Calculated results with some random noise added

Crystal & Symmetry & Case & Theory & Remark & Result \\
\hline
HfZrO4 & Pc & nearest-neighbor pair of Si substituting for Hf and N substituting for O, an ordered alloy & approximate HSE06 & - & location of ε(+2/-1) above the valence band edge 2.18 eV \\
β-Ga2O3 & - & chlorine replacing an oxygen atom next to titanium in place of one gallium atom & approximate HSE06 & - & ε(+2/+1) − E_V 2.99 eV \\
c-Si & - & nearest-neighbour pair of C at an interstitial site and C at an interstitial site & approximate HSE06 & - & binding energy (positive if they attract) (C_i(-1) + C_i(0) → C_i–C_i(-1)) 2.97 eV \\
α-quartz SiO2 & - & nearest-neighbor pair of a Cu atom at an interstitial site and a Ga atom occupying a Si site & approximate HSE06 & - & fixed-charge binding energy (q = +1) 2.83 eV \\
baddeleyite-type HfO2 & - & nearest-neighbor pair of a Sc_Hf substitution and N substituting for O & approximate HSE06 & - & ε(+1/-2) referenced to the valence band edge 2.2 eV \\
4H-SiC & - & Cl_C-N_C complex & approximate HSE06 & Cl_C–N_C(+4) may not be converged & pair binding energy at total charge +4 -1.61 eV \\
α-Al2O3 & - & C on O's site next to Zr on Al's site & approximate HSE06 & - & transition level for +2/+1 relative to the VBM 2.9 eV \\
wurtzite GaN & - & nearest-neighbour configuration of a single Li atom replacing Ga and the Sc_Ga substitutional defect & approximate HSE06 & - & binding energy of the neutral pair -0.35 eV \\
m-ZrO2 & - & Mg-on-Zr substitution with a single Ca atom replacing Zr as its nearest neighbour & approximate HSE06 & the host may rearrange around Ca_Zr–Mg_Zr(0); the host may rearrange around Ca_Zr–Mg_Zr(-1) & 0/-1 level relative to the VBM 1.01 eV \\
rock-salt MgO & - & N_O-Na_Mg complex & approximate HSE06 & - & binding energy (attraction positive) for N_O(-1) + Na_Mg(-1) → N_O–Na_Mg(-2) -0.97 eV \\